# Learned estimates of DFT results for possibly hypothetical materials (not simulated directly)

Q: What does ML-r2SCAN+rVV10 with HSE06 band edges give for chalcopyrite CuAlTe₂(001) on top of tetragonal ThOTe(001)?
A: The barrier height for holes going from CuAlTe₂ to ThOTe is -0.6 eV.